Within ML-DFT (r2SCAN), Ca1 F4 K2 (No. 139) is found to have a hole Fröhlich coupling constant of 22.8.

Al1 Te1 (No. 160) was studied in ML-r2SCAN+rVV10 and r2SCAN, where its hole Fröhlich coupling constant equals 0.37.